ML-r2SCAN+D3 gives a-Ge–Si–Se (37 at.% Ge, 4 at.% Si and 59 at.% Se) (remark: a learned potential made the glass) a formation energy per atom of -0.20 eV per atom. ML-r2SCAN predicts that amorphous S74La26 oxide (remark: a learned potential made the glass) has a formation energy per atom of -2.51 eV per atom. ML-r2SCAN predicts that Ta0.52Al0.26Si0.18Ti0.04O2.13 glass (remark: a learned potential made the glass) has a formation energy per atom of -2.97 eV per atom. ML-r2SCAN gives a-TaAlSiO<sub>x</sub> (Ta:Al:Si = 58:31:11) (remark: a learned potential made the glass) a formation energy per atom of -2.98 eV per atom. ML-r2SCAN predicts that a-ScSiTiO<sub>x</sub> (Sc:Si:Ti = 66:30:4) (remark: a learned potential made the glass) has a formation energy per atom of -3.39 eV per atom. ML-r2SCAN gives a-SiMgAlO<sub>x</sub> (Si:Mg:Al = 52:36:12) (remark: a learned potential made the glass) a formation energy per atom of -2.95 eV per atom. ML-r2SCAN+D3 gives a-Ge–Te–Se (26 at.% Ge, 22 at.% Te and 52 at.% Se) (remark: a learned potential made the glass) a formation energy per atom of -0.10 eV per atom. ML-r2SCAN+D3 predicts that amorphous Si36Te52Se12 (remark: a learned potential made the glass) has a formation energy per atom of -0.06 eV per atom. ML-r2SCAN+D3 gives a-Ga–Sb–Se (3 at.% Ga, 10 at.% Sb and 87 at.% Se) (remark: a learned potential made the glass) a formation energy per atom of 0.01 eV per atom. ML-r2SCAN gives amorphous V58Si33Ti9 oxide (remark: a learned potential made the glass) a formation energy per atom of -2.62 eV per atom. ML-r2SCAN gives amorphous Sn39Si33Sr16Ti12 oxide (remark: a learned potential made the glass) a formation energy per atom of -2.65 eV per atom. ML-r2SCAN gives amorphous La52Sb31Mg17 oxynitride with 11% N (remark: a learned potential made the glass) a formation energy per atom of -2.68 eV per atom. ML-r2SCAN predicts that amorphous Si70Sc15Al15 oxynitride with 26% N (remark: a learned potential made the glass) has a formation energy per atom of -2.50 eV per atom. ML-r2SCAN gives amorphous Se42Al40Sr18 oxide (remark: a learned potential made the glass) a formation energy per atom of -2.43 eV per atom. ML-r2SCAN gives a-Si-Al-Ti-O-N (cation ratio Si:Al:Ti = 45:34:21, N/(N+O) = 0.21) (remark: a learned potential made the glass) a formation energy per atom of -2.57 eV per atom. ML-r2SCAN+D3 gives a-Si–As–Te–Se (11 at.% Si, 25 at.% As, 17 at.% Te and 47 at.% Se) (remark: a learned potential made the glass) a formation energy per atom of -0.10 eV per atom. ML-r2SCAN gives a-Ga-Ti-O-N (cation ratio Ga:Ti = 88:12, N/(N+O) = 0.3) (remark: a learned potential made the glass) a formation energy per atom of -1.83 eV per atom. ML-r2SCAN+D3 gives a-Si–Te–Se (13 at.% Si, 15 at.% Te and 72 at.% Se) (remark: a learned potential made the glass) a formation energy per atom of -0.09 eV per atom. ML-r2SCAN gives a-Ta-Si-Mg-O-N (cation ratio Ta:Si:Mg = 46:33:21, N/(N+O) = 0.33) (remark: a learned potential made the glass) a formation energy per atom of -2.23 eV per atom. ML-r2SCAN+D3 predicts that a-As–Te–Se (43 at.% As, 39 at.% Te and 18 at.% Se) (remark: a learned potential made the glass) has a formation energy per atom of 0.08 eV per atom. ML-r2SCAN+D3 gives amorphous Ge24Ga12Te56Se8 (remark: a learned potential made the glass) a formation energy per atom of -0.08 eV per atom. ML-r2SCAN predicts that a-AlSiYO<sub>x</sub> (Al:Si:Y = 48:31:21) (remark: a learned potential made the glass) has a formation energy per atom of -3.21 eV per atom. ML-r2SCAN gives amorphous Si50La33Al17 oxynitride with 20% N (remark: a learned potential made the glass) a formation energy per atom of -2.85 eV per atom. ML-r2SCAN+D3 gives a-Ge–Sb–Se (21 at.% Ge, 36 at.% Sb and 43 at.% Se) (remark: a learned potential made the glass) a formation energy per atom of -0.08 eV per atom. ML-r2SCAN predicts that amorphous Si83Ta11Y6 oxide (remark: a learned potential made the glass) has a formation energy per atom of -2.97 eV per atom. ML-r2SCAN predicts that a-La-Ga-O-N (cation ratio La:Ga = 50:50, N/(N+O) = 0.37) (remark: a learned potential made the glass) has a formation energy per atom of -2.17 eV per atom. ML-r2SCAN predicts that a-La-Si-O-N (cation ratio La:Si = 81:19, N/(N+O) = 0.27) (remark: a learned potential made the glass) has a formation energy per atom of -2.79 eV per atom. ML-r2SCAN+D3 gives amorphous As6Se86S8 (remark: a learned potential made the glass) a formation energy per atom of 0.07 eV per atom. ML-r2SCAN+D3 gives a-Ga–Si–Se (40 at.% Ga, 6 at.% Si and 54 at.% Se) (remark: a learned potential made the glass) a formation energy per atom of -0.58 eV per atom. ML-r2SCAN gives a-SiYScAlO<sub>x</sub> (Si:Y:Sc:Al = 47:26:14:13) (remark: a learned potential made the glass) a formation energy per atom of -3.28 eV per atom. ML-r2SCAN predicts that amorphous Si80Ta20 oxynitride with 38% N (remark: a learned potential made the glass) has a formation energy per atom of -2.09 eV per atom. ML-r2SCAN predicts that a-Si-La-Sc-O-N (cation ratio Si:La:Sc = 50:42:8, N/(N+O) = 0.27) (remark: a learned potential made the glass) has a formation energy per atom of -2.82 eV per atom.